Surrogate-model predictions for real and hypothetical materials:

Crystal	Symmetry	Method	Predicted SOC-corrected minimum direct gap [eV]
Br₆Na₂NiSn	No. 146	ML-HSE06 hybrid DFT	2.62